{"formula": "C9H11FN2O5", "sg": "No. 4", "xc": "ML-r2SCAN+rVV10", "vibrational free energy (600 K) [meV/atom]": 134}
{"formula": "Sr4Zr2Pd9Pt2Au", "sg": "No. 156", "xc": "ML-r2SCAN", "interband ε2 (1.25 eV)": 23.6}
{"formula": "SrIr4Si4", "sg": "No. 137", "xc": "ML-r2SCAN", "interband ε2 (1.5 eV)": 17.9}
{"formula": "Zr3AlC", "sg": "No. 63", "case": "neutral point defect V_Al", "xc": "ML-r2SCAN", "change of the net moment by a vacancy [μB]": 0.003}
{"formula": "Ba2ZrIn3Sn4", "sg": "No. 115", "xc": "ML-r2SCAN", "interband ε2 (5 eV)": 5.74}
{"formula": "La2Ir3PtGa4", "sg": "No. 115", "xc": "ML-r2SCAN", "width of hyperbolic range [eV]": 0.000}
{"formula": "Ta2VMg2", "sg": "No. 12", "xc": "ML-r2SCAN", "bulk over shear modulus": 2.12}
{"formula": "HoNb2Te4", "sg": "No. 10", "xc": "ML-r2SCAN", "interband ε2 (0.5 eV)": 11.5}